## Ag2HgSiTe3S [Cm]
ML-r2SCAN+rVV10 results
formation energy: -0.2 eV per atom